Estimated by a model fitted to DFT

Formula & Space group & Case & Functional & Remark & Result \\
\hline
α-quartz SiO2 & P3221 & O on Si's site next to Zr on Si's site & ML-estimated HSE06 & - & neutral binding energy 1.14 eV \\
α-Al2O3 & - & nearest-neighbour configuration of interstitial N and one As atom in place of a host Al atom & ML-HSE06 & - & binding energy (positive if they attract) (between neutral defects) 1.67 eV \\
4H-SiC & P63mc & P_Si-Pt_C pair & estimated HSE06 & shallow levels aren't counted & +3/+2 charge-state transition energy above the VBM 0.07 eV \\
polar orthorhombic HfO2 & Pca21 & vacancy on the O site beside Lu at a Hf site & estimated HSE06 & - & binding energy with pair and constituents neutral 3.82 eV \\
bixbyite Sc2O3 & - & Cl_i interstitial beside zirconium at a scandium site & estimated HSE06 & shallow levels aren't counted & charge transition level (+2/+1) below the conduction band minimum 3.03 eV \\
monoclinic Ga2O3 & - & W-on-Ga substitution in the first coordination shell of the Sr-on-Ga substitution & ML-estimated HSE06 & - & binding energy for E_F pinned at the host's own trapped hole's level 0.29 eV \\
zinc-blende CdTe & - & Ti_i(+2) & estimated r2SCAN & - & migration energy 1 eV \\
Y3Al5O12 & - & mobile interstitial Ru in charge state +1, garnet & ML-predicted r2SCAN & - & diffusion barrier 1.24 eV \\
tetragonal SrTiO3 & - & nearest-neighbor pair of a N_i interstitial and an As_O substitution & ML-estimated HSE06 & - & binding energy in the neutral charge state 0.55 eV \\
HfZrO4 & Pc & interstitial Fe next to interstitial Fe, an ordered alloy & ML-estimated HSE06 & shallow levels aren't counted & ε(+4/+3) referenced to the valence band edge 2.35 eV \\
wurtzite AlN & - & Ca_Al-Li_i complex & surrogate HSE06 & shallow levels aren't counted & thermodynamic +1/0 level above the valence band 0.63 eV \\
ZnSe & - & Co on interstitial sites [+1], zinc-blende & surrogate HSE06 & - & migration barrier 0.41 eV \\
zinc-blende InP & F-43m & Ga_P-O_P complex & ML-HSE06 & - & binding energy (positive if they attract) (between neutral defects) 1.02 eV \\
wurtzite ZnO & - & Ta occupying one Zn site next to an interstitial Li atom & estimated HSE06 & - & fixed-charge binding energy for Ta_Zn(+2) + Li_i(+1) → Ta_Zn–Li_i(+3) -0.96 eV \\
diamond-cubic Ge & Fd-3m & 1NN complex of one Be atom in an interstitial position with an extra Na atom between lattice sites & ML-predicted HSE06 & - & binding energy of the +1 complex 0.46 eV \\
zinc-blende AlAs & - & single C interstitial paired with Si on the As sublattice at nearest-neighbour distance & surrogate HSE06 & - & fixed-charge binding energy for Si_As(-1) + C_i(+1) → Si_As–C_i(0) 1.06 eV \\
2H-WSe2 & P63/mmc & Si_Se substitutional defect and the Ta_W substitutional defect on neighbouring sites & estimated HSE06 & shallow levels aren't counted & transition level above valence band (0/-1) 0.32 eV \\
sinoite (Si2N2O) & - & empty Si lattice site adjacent to Y at a site normally held by Si & surrogate HSE06 & shallow levels aren't counted & -3/-4 level, VBM-referenced 4.61 eV \\
diamond & - & S_C + V_C complex, q = +1 & ML-HSE06 & - & migration barrier 7.48 eV \\
bixbyite Y2O3 & - & Se interstitial in the +6 charge state & estimated r2SCAN & - & migration barrier 2.62 eV \\
bixbyite In2O3 & Ia-3 & Be on In's site next to Ga on In's site & ML-HSE06 & - & binding energy of the complex formed via Be_In(-1) + Ga_In(0) → Be_In–Ga_In(-1) -0.01 eV \\
rutile TiO2 & P42/mnm & Si atom occupying a Ti site beside a Nb_Ti substitution & ML-HSE06 & - & binding energy (positive if they attract) (Nb_Ti(+1) + Si_Ti(+1) → Nb_Ti–Si_Ti(+2)) 0.01 eV \\
InGaAs2 & - & +1 state of interstitial W atoms, ordered zinc-blende & ML-HSE06 & - & rate-limiting migration barrier 0.88 eV \\
fluorite-type calcium fluoride & Fm-3m & migration of the vanadium interstitial, charge state +3 & surrogate r2SCAN & - & migration barrier 2.11 eV \\